Within ML-HSE06, F₂O₉Pb₂Ti₄ (C2/m, no. 12) is found to have an ε_∞ of 5.02. the junction between β-AlGa₀.₅In₀.₅O₃ and β-Al₁.₂₅In₀.₂₅Ga₀.₅O₃, coherently strained to (001)-oriented β-Ga₂O₃ was studied in an ML model of a dielectric-dependent hybrid+SOC (remark: this method failed a lab check), where its E_c(β-Al₁.₂₅In₀.₂₅Ga₀.₅O₃) - E_c(β-AlIn₀.₅Ga₀.₅O₃) equals 0.53 eV. Within ML-r2SCAN+U, the (011) surface plane of Ba₂Cl₂NiO₁₀Te₄ (P1̄, no. 2) (from the bulk band edges) is found to have a valence band maximum below the vacuum level of 6.29 eV. Within ML-r²SCAN, the (010) surface plane of GdO₇SbScY (P1̄, no. 2) is found to have a valence band maximum below the vacuum level of 6.03 eV.